Surrogate-model predictions

LaZn (110)/TiCoSb (110) junction / estimated r2SCAN+rVV10 (remark: this method failed a lab check: work of separation) / work of separation 2.42 J/m²
ZrSi (010)/Cs2PtCl6 (100) junction / estimated r2SCAN+rVV10 (remark: this method failed a lab check: work of separation) / work of separation 0.25 J/m²
FeB (110)/NdSe (100) junction / estimated r2SCAN+rVV10 / work of separation 2.05 J/m²
NaLuS2 (0001)/Ag2O (110) junction / estimated r2SCAN+rVV10 / work of separation 1.46 J/m²
Sr3P2O8 (01-12)/Y2O3 (110) junction / estimated r2SCAN+rVV10 / work of separation 1.44 J/m²
Pt (001)/LaPO4 (010) stack / estimated r2SCAN+rVV10 (remark: this method failed a lab check: a work of adhesion's change between two substrates) / work of separation 0.76 J/m²
Fd-3m Pd13Te3(111) on Fd-3m LaRu2(111) / estimated r2SCAN+rVV10 / work of separation 3.71 J/m²
HfO2 (011) (Pbca)/CaNb2O4 (010) junction / estimated r2SCAN+rVV10 / work of separation 2.24 J/m²
Ag2O3 (010)/ZnWO4 (110) junction / estimated r2SCAN+rVV10 / work of separation 1.65 J/m²
Nb3B2 (100)/Sr3P4 (100) junction / estimated r2SCAN+rVV10 (remark: this method failed a lab check: work of separation) / work of separation 2.74 J/m²
Cu (100)/CuGaS2 (110) junction / estimated r2SCAN+rVV10 (remark: this method failed a lab check: work of separation) / work of separation 1.46 J/m²
TiGe2 (111)/BaTe (100) junction / estimated r2SCAN+rVV10 (remark: this method failed a lab check: work of separation) / work of separation 0.55 J/m²
WO3 (001)/Cs2PtCl6 (100) junction / estimated r2SCAN+rVV10 / work of separation 0.16 J/m²
BaHfN2 (001)/Sb2Se3 (101) junction / estimated r2SCAN+rVV10 / work of separation 0.53 J/m²
Pt3Sn (111)/V-terminated V3Si (111) stack / estimated r2SCAN+rVV10 (remark: this method has passed no lab check, and failed one on pairs that react) / work of separation 4.24 J/m²
CrB4 (101)/WO3 (001) junction / estimated r2SCAN+rVV10 (remark: this method failed a lab check: work of separation) / work of separation 1.5 J/m²
SrHBr (001)/ScN (100) junction / estimated r2SCAN+rVV10 / work of separation 0.29 J/m²
BaSb2O6 (10-11)/GaF3 (01-12) junction / estimated r2SCAN+rVV10 / work of separation 0.89 J/m²
HfRu (110)/CuBr (110) junction / estimated r2SCAN+rVV10 (remark: this method failed a lab check: work of separation) / work of separation 1.88 J/m²
CaTi2O4 (010)/Ni3C (01-12) junction / estimated r2SCAN+rVV10 / work of separation 2.6 J/m²
Ba(110) on Pt-ended PtCoO2(0001) (delafossite structure) / estimated r2SCAN+rVV10 (remark: this method has passed no lab check, and failed one on pairs that react) / work of separation 3.51 J/m²
PtSb (10-10)/Hf (0001) junction / estimated r2SCAN+rVV10 / work of separation 3.29 J/m²
I4/mmm Na2HgO2(110) on F-43m ZnSe(110) / estimated r2SCAN+rVV10 / work of separation 0.48 J/m²
VNi3 (001)/NdHg (100) junction / estimated r2SCAN+rVV10 / work of separation 3.44 J/m²